Estimated by a model fitted to DFT

{"formula": "YB₂(112̄0)/YbSi₂(112̄1) stack", "xc": "surrogate r2SCAN+rVV10", "interfacial work of separation [J/m²]": 2.83}
{"formula": "R-3c RhF3(01-12) on Cmc21 Si2N2O(110)", "xc": "surrogate r2SCAN+rVV10", "interfacial work of separation [J/m²]": 2.31}